Estimates, from a fitted model

# ML-estimated volume per atom [Å³/atom]; ML-estimated Young's modulus [gigapascals]; ML-estimated bulk modulus [GPa]
AlC3NSeSBr5: 26.2 12.4 9.3
I4/mcm Ti5FeAs2: 15.74 196 139
P6_3/mcm Ce5Sn3I: 30.8 70 54
Sm0.7Y0.3S: 22.1 105 76
CCa0.006Fe0.01Mg0.014Mn0.2425O3Zn0.7275: 10.37 103 109
Ga0.9866Ta0.9934W0.005Cr0.015O4: 10.71 255 224
EuNa2C4BrO2Cl: 18.97 34.5 27.3
ErAl4: 19.21 103 79
NaVH2O2Cl4: 18.24 19.7 14.5
NaV3NiO9: 13.23 82 58
NbMoGe6: 16.40 244 136
TaNiGe: 14.03 219 193
KTe3H4S3Br3O: 22.9 19.4 15.0
In5Se3: 26.9 47.3 34.8
Sr11Re4N24: 15.70 92 74
Y2SiCN2O4: 13.30 119 102
LuCu0.5Ru0.5AsO0.84Cl0.16: 15.81 126 114
MgK2B4H20Si4: 11.60 24.7 16.2
Rb3ScC6O6: 16.12 47.2 37.6
Br2CaH8O4: 12.12 29.4 25.6
Sn2InBiSe5: 27.1 41.8 38.3
SrTeH10C3N2: 11.42 22.8 15.8
Pbam Zr5Mg4Pt2: 20.5 108 95
K3PH2S2O7: 14.76 34.1 26.0
Ga3Fe9B4: 10.37 246 187
Rb2MnAsO3F4: 16.24 45.4 34.9
Rb2AuAs2S6: 27.2 22.7 17.2
Ba2As1.27Sb0.73S5: 27.5 42.0 30.5
CaH4IrClO6: 11.45 51 45.6
KMn2P3Se2O14: 13.55 74 51
ordered Ba0.5Ca0.5VLiO4: 13.33 90 65
MnSb2MoO7: 14.84 64 48.5